Estimated by a model fitted to DFT

Calculations on C substituting for O next to La substituting for Zn in ZnO with ML-HSE06 yield an E_bind for C_O•••• + La_Zn• -> (C_O-La_Zn)••••• (positive if bound) of -1.01 eV.

With surrogate HSE06, we obtain for La substituting for Ga next to Te substituting for O in beta-Ga2O3 (C2/m, No. 12) an E_bind for La_Ga× + Te_O•••• -> (La_Ga-Te_O)•••• (positive if bound) of 0.69 eV.

With estimated HSE06, we obtain for B substituting for Hf next to P substituting for Hf in monoclinic HfO2 an E_bind for B_Hf′ + P_Hf• -> (B_Hf-P_Hf)× (positive if bound) of 1.07 eV.

With estimated HSE06, we obtain for a vacancy on the O sublattice next to Ni in an interstitial position in Cu2O (Pn-3m, No. 224) an E_bind for V_O× + Ni_i• -> (V_O-Ni_i)• (positive if bound) of 0.54 eV.

With ML-predicted HSE06, we obtain for a substitutional Ag impurity next to vanadium in an interstitial position in Si an E_bind for neutral defects (positive if bound) of 2.04 eV.

With estimated HSE06, we obtain for Fe substituting for Ga next to Ti substituting for Ga in GaN an E_bind for neutral defects (positive if bound) of 0.82 eV.

With surrogate HSE06, we obtain for Nb on Si's site next to Sc on Si's site in α-quartz SiO2 (P3221) an E_bind for Nb_Si× + Sc_Si′ -> (Nb_Si-Sc_Si)′ (positive if bound) of 0.23 eV.

With ML-predicted HSE06, we obtain for Cl substituting for O next to Cr in an interstitial position in rutile TiO2 an E_bind for Cl_O••• + Cr_i••• -> (Cl_O-Cr_i)•••••• (positive if bound) of -0.35 eV.

Calculations on Al substituting for In next to Ta substituting for In in bixbyite In2O3 with ML-predicted HSE06 yield an E_bind for Fermi level at the host's own trapped hole's level (positive if bound) of -0.19 eV.

Calculations on a substitutional Au impurity next to a substitutional Si impurity in Ge with ML-estimated HSE06 yield an E_bind for Au_Ge′′ + Si_Ge× -> (Au_Ge-Si_Ge)′′ (positive if bound) of -0.06 eV.

Calculations on Be substituting for Si next to P substituting for Si in hafnon (HfSiO4) with estimated HSE06 yield an E_bind for Be_Si• + P_Si• -> (Be_Si-P_Si)•• (positive if bound) of -0.09 eV.

With ML-HSE06, we obtain for Nb on La's site next to interstitial H in hexagonal La2O3 (P-3m1) an E_bind for Nb_La•• + H_i′ -> (Nb_La-H_i)• (positive if bound) of 0.98 eV.

Calculations on a vacancy of S next to interstitial Cr in 2H-WS2 (P63/mmc) with ML-predicted HSE06 yield an E_bind for EF at the CBM (positive if bound) of 1.8 eV.

With surrogate HSE06, we obtain for antisite C on the Si sublattice next to vanadium in an interstitial position in 4H-SiC an E_bind for C_Si× + vanadium_i•• -> (C_Si-vanadium_i)•• (positive if bound) of 1.86 eV.

Calculations on Cl substituting for O next to N in an interstitial position in wurtzite BeO (P63mc, No. 186) with surrogate HSE06 yield an E_bind for Cl_O• + N_i′ -> (Cl_O-N_i)× (positive if bound) of 1.5 eV.

Calculations on I substituting for P next to Ti substituting for In in InP with ML-estimated HSE06 yield an E_bind for EF at the CBM (positive if bound) of 0.48 eV.

Calculations on Al substituting for Zn next to O in an interstitial position in ZnTe with estimated HSE06 yield an E_bind for neutral defects (positive if bound) of 0.28 eV.

Calculations on Sn on B's site next to Zn on B's site in h-BN (P63/mmc) with ML-predicted HSE06 yield an E_bind for Sn_B′ + Zn_B′ -> (Sn_B-Zn_B)′′ (positive if bound) of -0.41 eV.

With estimated HSE06, we obtain for Sc substituting for Si next to a vacancy on the Si sublattice in Si2N2O (Cmc21, No. 36) an E_bind for EF at the VBM (positive if bound) of 1.91 eV.

Calculations on K substituting for Si next to antisite Si on the N sublattice in beta-Si3N4 (P63/m, No. 176) with ML-estimated HSE06 yield an E_bind for K_Si′′′ + Si_N′ -> (K_Si-Si_N)′′′′ (positive if bound) of -0.41 eV.

Calculations on Te on C's site next to W on C's site in C (Fd-3m) with estimated HSE06 yield an E_bind for Te_C• + W_C• -> (Te_C-W_C)•• (positive if bound) of 0.94 eV.

Calculations on Al substituting for Zr next to Li in an interstitial position in baddeleyite (ZrO2) with ML-HSE06 yield an E_bind for Al_Zr× + Li_i• -> (Al_Zr-Li_i)• (positive if bound) of 0.75 eV.

With estimated HSE06, we obtain for In substituting for Mo next to a vacancy on the S sublattice in 2H-MoS2 an E_bind for neutral defects (positive if bound) of 0.65 eV.

Calculations on Al substituting for Ge next to Sc substituting for Ge in hexagonal GeO2 with estimated HSE06 yield an E_bind for EF at the CBM (positive if bound) of -0.9 eV.

With surrogate HSE06, we obtain for Sc substituting for Hf next to a vacancy on the Zr sublattice in HfZrO4 (Pc, No. 7) (compositionally ordered alloy) an E_bind for neutral defects (positive if bound) of 0.74 eV.

With ML-estimated HSE06, we obtain for As substituting for O next to vanadium in an interstitial position in alpha-Al2O3 an E_bind for EF at midgap (positive if bound) of 1.95 eV.

With surrogate HSE06, we obtain for Ta substituting for Zn next to W substituting for Zn in InGaZnO4 (P2/m, No. 10) (compositionally ordered alloy) an E_bind for Ta_Zn•• + W_Zn• -> (Ta_Zn-W_Zn)••• (positive if bound) of -0.26 eV.

With estimated HSE06, we obtain for Na in an interstitial position next to Na in an interstitial position in AlN an E_bind for neutral defects (positive if bound) of 1.43 eV.

With surrogate HSE06, we obtain for a vacancy on the P sublattice next to Cr in an interstitial position in GaP an E_bind for V_P′ + Cr_i• -> (V_P-Cr_i)× (positive if bound) of 1.99 eV.

With estimated HSE06, we obtain for vanadium substituting for Si next to C in an interstitial position in zinc blende SiGe (compositionally ordered alloy) an E_bind for vanadium_Si× + C_i× -> (vanadium_Si-C_i)× (positive if bound) of 0.91 eV.

Calculations on Ta substituting for Sn next to F in an interstitial position in rutile SnO2 with ML-HSE06 yield an E_bind for Ta_Sn• + F_i× -> (Ta_Sn-F_i)• (positive if bound) of 0.38 eV.